Surrogate-model predictions

ML-HSE predicts that As on O's site next to As on Zn's site in wurtzite ZnO (space group P63mc) (remark: shallow levels aren't counted) has a transition level ε(+/2+) measured from the VBM of 1.83 eV.
ML-predicted HSE predicts that a complex of a substitutional Ge impurity at the Al site and a Na interstitial in alpha-alumina (remark: shallow levels aren't counted) has a transition level ε(0/2+) measured from the VBM of 5 eV.
surrogate HSE gives a complex of a substitutional Sc impurity at the Si site and a substitutional Sn impurity at the Si site in 4H-silicon carbide (remark: shallow levels aren't counted) an acceptor ionization energy (-/0) of 0.53 eV.
ML-estimated HSE gives a complex of a substitutional Mn impurity at the Al site and a substitutional Mo impurity at the Al site in 2H-aluminum nitride (remark: shallow levels aren't counted) an acceptor ionization energy (-/0) of 3.77 eV.
ML-HSE predicts that a complex of a substitutional Sb impurity at the Ge site and a Mn interstitial in tetragonal germanium dioxide (remark: shallow levels aren't counted) has a transition level ε(3+/4+) measured from the VBM of 0.74 eV.
surrogate HSE predicts that C on W's site next to interstitial H in 2H-WSe2 (space group P63/mmc) (remark: shallow levels aren't counted) has an acceptor ionization energy (-/0) of 0.18 eV.
ML-HSE predicts that a complex of a substitutional As impurity at the Hf site and a substitutional Lu impurity at the Hf site in baddeleyite-type hafnium oxide (remark: shallow levels aren't counted) has a transition level ε(4-/2-) measured from the VBM of 5.08 eV.
ML-HSE predicts that a complex of a substitutional Te atom and a Co interstitial in c-silicon (remark: shallow levels aren't counted) has a transition level ε(2+/3+) measured from the VBM of 0.13 eV.